These calculated values have been blurred a little, so none is exact

At the approximate HSE06 hybrid DFT level, Mg-site Sc complexed with Mg-site Li in rock-salt magnesium oxide shows an Eb for (Li(Mg)-Sc(Mg))× formed from Li(Mg)′ + Sc(Mg)• (positive if bound) of 1.15 eV. According to approximate HSE06 hybrid DFT, an O interstitial complexed with a H interstitial in beta-silicon nitride (P6₃/m, hexagonal) (remark: the host may rearrange around H_i–O_i(-1); the host may rearrange around O_i(-2)) has an Eb for (Hᵢ-Oᵢ)′ formed from Hᵢ• + Oᵢ′′ (positive if bound) of 2.91 eV.